# ML estimates

Ho$_2$O$_7$Si$_2$ (P2$_1$/c), (10$\bar{1}$) surface plane; ML-r²SCAN (remark: 4f levels left out); ionization potential (IP) 7.02 eV
AsBiO$_3$ (Pc), (010) surface plane; ML-r2SCAN+U; ionization potential (IP) 5.85 eV